ScZrF₇ (I4/mmm) was studied in ML-DFT-HSE06, where its estimated VBM–CBM gap equals 7.8 eV.
Within ML-DFT-HSE06, CaY2Zn4Si4 (Immm) is found to have an estimated VBM–CBM gap of 0.0 eV.